# Estimates from a network trained on simulations for materials that may not exist (not first-principles results)

With ML-r2SCAN+rVV10, we obtain for a BaBr2 (001)/TlBiTe2 (0001) stack (remark: this method failed a lab check) a work of separation of 0.31 J/m².
Calculations on a Ta (100) contact to BaHCl (001) with ML-r2SCAN+rVV10 with HSE06 band edges (remark: this method failed a lab check) yield an electron barrier of 0.84 eV.
With ML-r2SCAN, we obtain for a dilute Ni dopant in face-centered cubic Au a heat of solution from its element of 0.54 eV.
Calculations on NaAl(AsO4)F (No. 15) with ML-r2SCAN yield a hole mass of 3.7 m_e.
Calculations on the (110) surface of C9H5Cl2NO (No. 13) (from the bulk band edges) with ML-r2SCAN yield an ionization energy of 5.78 eV.
Calculations on CdGeS3 (No. 148) with ML-r2SCAN yield an electronic permittivity of 7.18.
With ML-r2SCAN, we obtain for Ba3Eu2O5 (No. 71) a shear modulus of 43.9 GPa.
With ML-r2SCAN, we obtain for Ge2IrO6 (No. 136) a mean electron mass of 3.7 m_e.
With ML-HSE06+SOC, we obtain for the GaAs/GaAs1−xPx (x = 0.625) interface, pseudomorphic on GaAs(110) (remark: this method failed a lab check) an electron barrier from the first layer into the second of 0.18 eV.
Calculations on the V_Se defect in Na2CdGeTe2Se2 (No. 2) (at the allowed chemical potentials that minimize its formation energy) with ML-r2SCAN+rVV10 with HSE06 band edges (remark: further charges may be stable) yield a formation energy with Fermi level in mid gap of 1.19 eV.
Calculations on Ca6In15As14P5 (No. 155) with ML-r2SCAN+rVV10 yield a predicted band gap of 0.54 eV.
Calculations on ordered Sr0.5Ca0.5Mg1.5Cd1.5O4 (No. 3) with ML-r2SCAN (remark: without LO-TO splitting) yield a top optical phonon of 569 cm-1.